According to ML-r²SCAN+rVV10, KGdMgTe3 (space group R3) has a modulus of elasticity in tension of 31.9 GPa.

According to ML-DFT (r2SCAN), LaV64Si31Zr32 (space group No. 187) has a magnetic moment per atom of 0.001 μB per atom.